# Learned estimates of DFT results for known or invented materials (not simulated directly)

In0.3125Al0.6875N–AlN heterointerface on ZnO(0001)
functional: ML-HSE06 with spin–orbit coupling
remark: this method failed a lab check
valence band offset Ev(first layer) − Ev(second layer): 0.34 eV

orthorhombic F6Sr2Zn [Cmce, No. 64]
functional: ML-r2SCAN meta-GGA
remark: without LO-TO splitting
highest-frequency Γ mode without LO–TO splitting: 484 cm^-1

Mg2Cr2AgF11 [C2]
functional: ML-r2SCAN meta-GGA
CBM effective mass: 7.7 m_0

Si39BC39As [Cm], temperature: 300
functional: ML-r2SCAN meta-GGA
isotopically pure average lattice thermal conductivity at room temperature (r2SCAN, BTE): 253 W m-1 K-1

orthorhombic In2NiYb [Cmcm, No. 63]
functional: ML-r2SCAN meta-GGA
incompressibility: 74 GPa

monoclinic Ba3O24Sn5Te6 [Pm, No. 6]
functional: ML-r2SCAN meta-GGA
CBM effective mass: 1.16 m_0

La3CdAlS7 [P63], (10-10) surface
functional: ML-RPBE
RPBE adsorption energy of O: 0.75 eV

glassy SrO–Al2O3–TiO2 (67.9 mol% SrO, 21.2 mol% Al2O3, 10.9 mol% TiO2)
functional: ML-r2SCAN meta-GGA
remark: a learned potential made the glass
formation energy per atom: -3.16 eV atom⁻¹

orthorhombic CuDy3Ga3In [Pmm2, No. 25]
functional: ML-r2SCAN meta-GGA
resistivity ρ at 300 K: 40.2 μΩ·cm

tetragonal OSr2Te(100) slab [P4/nmm, No. 129], from the bulk band edges
functional: ML-r2SCAN+rVV10
ionization potential: 4.10 eV

CsAlSe2 [I-42d], (101) surface
functional: ML-r2SCAN+rVV10
surface energy γ: 0.45 J/m2

orthorhombic CrMo4N12W3 [Pmmm, No. 47]
functional: ML-GGA-PBEsol
estimated band gap: 0.00 eV

tetragonal F3K3LiO3Ta [I4mm, No. 107]
functional: ML-r2SCAN+rVV10
estimated band gap: 3.67 eV

Bi3CoNb12O36 [P1]
functional: ML-HSE06 hybrid DFT
estimated band gap: 2.76 eV

Na5BaTaP4 [Cc]
functional: ML-r2SCAN meta-GGA
valence-band hole effective mass: 2.91 m_0

monoclinic FO3SV [P21/c, No. 14], Na interstitial defect, in the growth limit that most favours this defect
functional: ML-r2SCAN+rVV10 with HSE06 band edges
remark: further charges may be stable
energy of defect formation with the Fermi level at the gap centre: 1.47 eV